formula & symmetry & case & method & result \\
\hline
(110)-oriented orthorhombic Sr3Pd2O7 surface & Cmc21 & - & ML-r2SCAN & ionization potential 5.02 eV \\
Ir(001) on top of AlPO4(10−12) (berlinite structure) & - & - & ML-r2SCAN+rVV10 with HSE06 band edges & Schottky barrier Φ_n 3.45 eV \\
tetragonal ZrFeCoSi2 & I-4m2 & - & ML-r2SCAN & estimated VBM–CBM gap 0.00 eV \\
triclinic Ba6Mg24Zn9HgO40 & P1 & - & ML-HSE06 & high-frequency dielectric constant ε_∞ 3.32 \\
YSiO3F & P-62c & (10-10) surface, from the bulk band edges & ML-r2SCAN & ionization potential 7.38 eV \\
cubic Rh4Mg3Pb & Im-3m & - & ML-PBEsol & compression modulus 147 GPa \\
monoclinic Ir3Bi2S2 & C2/m & - & ML-r2SCAN & shear modulus μ 30.9 GPa \\
monoclinic PrSb3O9 & P21/c & - & ML-r2SCAN & hole effective mass 6.0 m_e \\